Sr4Ca6Si2Ge3 (Pc); ML-r²SCAN+rVV10; modulus of rigidity (G): 26.2 GPa
CsK2CoO2 (cesium potassium cobalt oxide) (I4/mmm), at 300 K; ML-r²SCAN; isotope-pure lattice thermal conductivity (LTC): 1.27 W m⁻¹ K⁻¹
Sr2CdTeO6(210) (Fm-3m); ML-r²SCAN; specific surface energy: 1.23 J/m2
Sb6Te4WO20 (P-1); ML-r²SCAN; modulus of rigidity (G): 20.9 GPa
amorphous Al40Sn25Ti20As15 oxide; ML-r²SCAN+rVV10 (remark: a learned potential made the glass); E: 125 GPa
P4/mmm TiAlN2(001) [rock salt (100)] on Fm-3m ZrO2(111), fit 2; ML-r²SCAN+rVV10 with HSE06 band edges (remark: this method failed a lab check); electron barrier height: 0.51 eV
Ni3Si–AlP(001) interface; ML-r²SCAN; areal energy density of the interface: 1.18 J/m2
intermetallic La6Pd2Ga(011) (Immm); ML-r²SCAN; electron work function: 2.91 eV
Sc3O2F5 (Pnma); ML-r²SCAN; effective hole mass: 2.69 m_e
amorphous La23.5W8Si3.1O65.4; ML-r²SCAN+rVV10 (remark: a learned potential made the glass); density ρ: 6.21 g/cc
intermetallic Dy6TaAl2W2 (Pmmm), paired Ta-on-W and W-on-Ta antisites, charge: 0; ML-r²SCAN; formation energy of a pair of neighbouring anti-site defects: -0.14 eV
MoSe2 monolayer with an amorphous Y0.9Ga0.1O1.5 overlayer; ML-r²SCAN with hybrid band edges (remark: a learned potential made the glass; this method failed a lab check); conduction band offset (CBO, the insulator relative to the semiconductor): 2.85 eV
GdB6 on AlGaSb2(001); ML-r²SCAN; areal energy density of the interface: 0.78 J/m2
TiN(001) on TiC(001) (rock salt structure); ML-r²SCAN+rVV10 (remark: this method failed a lab check); separation work: 1.51 J/m2
RhGa–ZnS(001) interface; ML-r²SCAN with HSE06 band edges (remark: this method failed a lab check); electron barrier height: 1.45 eV
amorphous Zr13.5Te9Sr6.6P5.5O65.4; ML-r²SCAN (remark: a learned potential made the glass); static dielectric constant ε_0: 14.7
Ce2Ta3Mn5Si6C3 (C2/m); ML-r²SCAN; heat of formation: -0.50 eV atom⁻¹
Rb6Cu4Ni2Te3S3(001) (Pm), from the bulk band edges; ML-r²SCAN; ionization potential: 2.20 eV
amorphous Al29.8Ge5.6Mg4.4O60.2; ML-r²SCAN with HSE06's shift (remark: a learned potential made the glass; this method failed a lab check); predicted optical band gap (Tauc): 4.82 eV
RbGa3Se8Cl12 (R32); ML-HSE; predicted energy band gap: 2.93 eV
Na4Hf2VF8 (sodium hafnium vanadium fluoride) (C2/c); ML-r²SCAN+U+rVV10; predicted energy band gap: 1.29 eV
AuIn2(111)/MoS2 monolayer; ML-r²SCAN+rVV10; unrelaxed separation energy per unit area: 0.47 J/m2
AcRhS4 (actinium rhodium sulfide) (P2/m); ML-r²SCAN+rVV10; effective hole mass: 1.14 m_e
intermetallic Dy6Mn23(331) (Fm-3m); ML-r²SCAN; electron work function: 3.51 eV